TaN (100)/antimonene monolayer contact
functional: ML-r2SCAN+rVV10
unrelaxed work of adhesion: 2.28 J m⁻²

amorphous Ni73B17Zr10
functional: ML-r2SCAN
remark: a learned potential made the glass
density: 8.31 g/cm^3

Sc3SrGa (Pnnm)
functional: ML-r2SCAN
predicted energy band gap: 0.00 eV

AlSb/Al0.1875Ga0.8125As0.625P0.375 heterojunction, coherently strained to (001)-oriented In0.25Ga0.75As
functional: ML-HSE06 with spin–orbit coupling
remark: this method failed a lab check
VBO (AlSb relative to Al0.1875Ga0.8125As0.625P0.375): 0.68 eV

ZnMnF4 (Cm)
functional: ML-HSE06
predicted energy band gap: 4.51 eV

R-3m B13C2(01-12) on P63/mmc WSe2(0001), fit 2
functional: ML-r2SCAN+rVV10
remark: this method failed a lab check
work of separation W_sep: 0.65 J m⁻²

LaAlO3 (10−14)/Al (001) interface
functional: ML-r2SCAN+rVV10
remark: this method failed a lab check
work of separation W_sep: 1.25 J m⁻²

I4/mmm VNi3(001) on C2/m MnPS3(001)
functional: ML-r2SCAN+rVV10 with HSE06 band edges
remark: this method failed a lab check
Ec − EF at the interface: 1.27 eV

YAuZnIn (F-43m)
functional: ML-r2SCAN
shear elastic modulus: 25.8 GPa

amorphous Zr75Cu15Si5Hf5 oxide
functional: ML-r2SCAN with HSE06's shift
remark: a learned potential made the glass; this method failed a lab check
predicted Tauc bandgap Eg: 4.53 eV

InxGa1−xAs (x = 0.75)/CdS heterojunction, coherently strained to (001)-oriented Ge
functional: ML-HSE06 with spin–orbit coupling
remark: this method failed a lab check
VBO (In0.75Ga0.25As relative to CdS): 1.56 eV

amorphous P36In35W29 oxide
functional: ML-r2SCAN
remark: a learned potential made the glass
dielectric constant κ (static): 8.9